Surrogate-model predictions

{"compound": "tetragonal rutile SnO2", "system": "In_Sn substitution next to S replacing an O atom", "method": "estimated HSE06", "fixed-charge binding energy for In_Sn(-1) + S_O(+4) → In_Sn–S_O(+3) [eV]": 2.38}
{"compound": "alpha-quartz SiO2", "system": "Li_Si-Nb_Si pair", "method": "ML-HSE06", "binding energy with the Fermi level at the conduction band's bottom [eV]": -0.98}
{"compound": "cubic BN", "system": "Sn substituting for B directly beside Fe on the B sublattice", "method": "estimated HSE06", "binding energy in the neutral charge state [eV]": 2.35}
{"compound": "rhombohedral LaAlO3", "system": "scandium atom occupying an aluminum site next to scandium replacing an aluminum atom", "method": "surrogate HSE06", "reaction energy gain for Sc_Al(+1) + Sc_Al(+1) → Sc_Al–Sc_Al(+2) [eV]": 0.19}
{"compound": "2H-MoS2", "system": "Ta_Mo-Cu_i complex", "method": "ML-HSE06", "binding energy of the neutral pair [eV]": 1.7}
{"compound": "β-Ga2O3", "system": "Ge in place of one Ga atom beside C substituting for Ga", "method": "surrogate HSE06", "association energy for C_Ga(+2) + Ge_Ga(+1) → C_Ga–Ge_Ga(+3) [eV]": -0.38}
{"compound": "4H-SiC", "system": "P at a site normally held by Si and the Al_C substitutional defect side by side", "method": "ML-estimated HSE06", "binding energy, neutral complex from neutral partners [eV]": 3.18}
{"compound": "zircon, ZrSiO4", "system": "Zn at a site normally held by Zr and Sn at a site normally held by Si on neighbouring sites", "method": "ML-HSE06", "binding energy for all-neutral constituents [eV]": 0.53}
{"compound": "zinc-blende InP", "space_group": "F-43m", "system": "nearest-neighbor pair of a Mn interstitial and P replacing an In atom", "method": "ML-predicted HSE06", "binding energy (positive if they attract) (Fermi level at the conduction band's bottom) [eV]": 1.11}
{"compound": "monoclinic ZrO2", "system": "nearest-neighbor pair of a carbon atom at an interstitial site and lutetium on the zirconium site", "method": "surrogate HSE06", "binding energy (positive if they attract) (Fermi level at the conduction band's bottom) [eV]": -0.23}
{"compound": "MgO", "space_group": "Fm-3m", "system": "C substituting for O directly beside N on the O sublattice", "method": "estimated HSE06", "binding energy at E_F = the conduction band's bottom [eV]": -0.55}
{"compound": "wurtzite ZnO", "space_group": "P63mc", "system": "Al_Zn-As_O pair", "method": "ML-HSE06", "pair binding energy for a Fermi level at mid-gap [eV]": 0.42}
{"compound": "monoclinic HfO2", "system": "H_i interstitial beside a P_O substitution", "method": "ML-estimated HSE06", "binding energy associated with P_O(-1) + H_i(-1) → P_O–H_i(-2) [eV]": 0.13}
{"compound": "zinc-blende ZnS", "system": "complex of substitutional carbon on the sulfur sublattice and scandium substituting for zinc", "method": "surrogate HSE06", "binding energy with the Fermi level at the conduction band's bottom [eV]": 1.09}
{"compound": "hafnon, HfSiO4", "system": "vacancy of Si next to interstitial Cu", "method": "estimated HSE06", "fixed-charge binding energy (q = +2) [eV]": 2.52}
{"compound": "Hf0.5Zr0.5O2 in hafnia's polar orthorhombic form, with Hf and Zr in alternate (001) planes", "system": "Be_Zr substitution paired with a Ge_Zr substitution", "method": "surrogate HSE06", "binding energy with pair and constituents neutral [eV]": 0.82}
{"compound": "θ-Al2O3", "space_group": "C2/m", "system": "substitutional In on the Al site and the Hf-on-Al substitution on neighbouring sites", "method": "ML-HSE06", "complex binding energy for total charge +1 [eV]": 0.03}
{"compound": "cubic In2O3", "system": "substitutional P on the In sublattice paired with S in place of one O atom", "method": "surrogate HSE06", "binding energy with the Fermi level at mid-gap [eV]": 0.35}
{"compound": "zinc-blende CdTe", "system": "Mo_Cd-Ti_Cd complex", "method": "estimated HSE06", "binding energy for all-neutral constituents [eV]": 0.18}
{"compound": "wurtzite AlN", "space_group": "P63mc", "system": "nearest-neighbor pair of Hf replacing an Al atom and As in place of one N atom", "method": "estimated HSE06", "binding energy (positive if they attract) (Fermi level at the conduction band's bottom) [eV]": 0.75}
{"compound": "ZB GaAs", "system": "C substituting for As adjacent to substitutional Y on the Ga site", "method": "estimated HSE06", "energy gain upon C_As(-1) + Y_Ga(0) → C_As–Y_Ga(-1) [eV]": 0.31}
{"compound": "silicon", "system": "Cu_i defect adjacent to an extra Cl atom between lattice sites", "method": "estimated HSE06", "binding energy (positive if they attract) (Cl_i(+1) + Cu_i(0) → Cl_i–Cu_i(+1)) [eV]": 0.51}
{"compound": "α-Ge", "system": "Cl_Ge-N_Ge complex", "method": "ML-estimated HSE06", "pair binding energy for a Fermi level at the valence band's top [eV]": 2.29}
{"compound": "wurtzite GaN", "system": "nearest-neighbour configuration of Si occupying one Ga site and Lu at a site normally held by Ga", "method": "ML-predicted HSE06", "binding energy (positive if they attract) (Fermi level at mid-gap) [eV]": 0.12}
{"compound": "beta-Si3N4", "system": "Mn on Si's site next to O on N's site", "method": "surrogate HSE06", "pair binding energy at total charge -3 [eV]": -0.07}
{"compound": "diamond", "system": "Te atom occupying a C site beside As in place of one C atom", "method": "ML-estimated HSE06", "binding energy with pair and constituents neutral [eV]": 0.99}
{"compound": "Si2N2O", "space_group": "Cmc21", "system": "single P atom replacing N immediately neighbouring S at a site normally held by O", "method": "ML-HSE06", "defect-pair binding energy for P_N(+1) + S_O(0) → P_N–S_O(+1) [eV]": 0.44}
{"compound": "wurtzite BeO", "space_group": "P63mc", "system": "Te occupying one O site adjacent to Mo on the Be sublattice", "method": "ML-HSE06", "energy released by the reaction Mo_Be(+2) + Te_O(+2) → Mo_Be–Te_O(+4) [eV]": -1.63}
{"compound": "bulk 2H-WS2", "system": "Li_W-Mo_W pair", "method": "estimated HSE06", "binding energy of the pair in charge state 0 [eV]": 0.11}
{"compound": "zinc-blende GaP", "space_group": "F-43m", "system": "complex of an extra, interstitial Cr atom and a H interstitial", "method": "estimated HSE06", "binding energy with pair and constituents neutral [eV]": 1.84}
{"compound": "zinc-blende SiGe", "system": "Ga on Ge's site next to P on Ge's site, an ordered alloy", "method": "surrogate HSE06", "fixed-charge binding energy for Ga_Ge(-1) + P_Ge(+1) → Ga_Ge–P_Ge(0) [eV]": 0.35}
{"compound": "hexagonal La2O3", "system": "Si_La-Co_i pair", "method": "estimated HSE06", "equilibrium binding energy at mid-gap [eV]": 0.61}